To the reader: each result here is what a machine-learned model estimates the named functional would give, not a calculation or measurement. Some random noise has been added.

Note on one Nb atom in an interstitial position at the interface that Si (100) forms with IrO2 (rutile type) (remark: an idealized interface): energy of segregation (dopant at the optimal interface site minus dopant in the semiconductor) with ML-predicted r²SCAN is about -2.10 eV.
Within ML-predicted r²SCAN, the segregation energy (best interface site versus semiconductor bulk, negative values favour pile-up) for Mg on the Si sublattice at an interface site in the Os/Si (111) stack (remark: an idealized interface) comes to -3.2 eV.
The value we adopt for the ML-predicted r²SCAN segregation energy (dopant energy at the best interface site minus that inside the semiconductor) of one Ni atom in an interstitial position at the interface that Si (100) forms with ScSb (remark: an idealized interface) is -2.28 eV.
The ML-predicted r²SCAN functional places the segregation energy for the O interstitial in the interfacial region of NiSi/Ge (111) (remark: an idealized interface) at -0.3 eV.
Method: ML-predicted r²SCAN; property: segregation energy per atom (most stable interface position minus a position inside the semiconductor); structure: amorphous La0.6Al0.4O1.5 on Ge (100) with interstitial Ta at the interface (remark: an idealized interface; a learned potential made the glass); value: about -6.4 eV.
The value we adopt for the ML-predicted r²SCAN solute segregation energy (energy with the dopant at its preferred interface site less that with it in the semiconductor) of the Ta interstitial where amorphous Zr0.9Al0.1O1.95 meets Si (100) (remark: an idealized interface; a learned potential made the glass) is about -0.1 eV.
The energy of segregation (dopant at the optimal interface site minus dopant in the semiconductor) that ML-predicted r²SCAN assigns to the As-on-Si substitution placed at the PdGa5-on-Si (110) interface (remark: an idealized interface) is -0.9 eV.
